Calculated results with some random noise added

Crystal  Symmetry  Case  Functional  Remark  Result
2H-MoS2  P63/mmc  nitrogen on the sulfur site paired with a tungsten atom occupying a molybdenum site  approximate HSE06  -  0/-1 ionization level above the VBM 0.36 eV
monoclinic HfO2  P21/c  La on Hf's site next to Nb on Hf's site  approximate HSE06  -  binding energy with the Fermi level at the conduction band's bottom -0.37 eV
BN  F-43m  nearest-neighbour configuration of H at an interstitial site and a vacancy on the N sublattice  approximate HSE06  v_N–H_i(-1) can rearrange into a lower defect; v_N–H_i can rearrange into a lower defect; v_N can rearrange into a lower defect  defect-pair binding energy for v_N(0) + H_i(-1) → v_N–H_i(-1) 4.06 eV
wurtzite GaN  -  Be on Ga's site next to In on Ga's site  approximate HSE06  -  energy released by the reaction Be_Ga(0) + In_Ga(0) → Be_Ga–In_Ga(0) -0.41 eV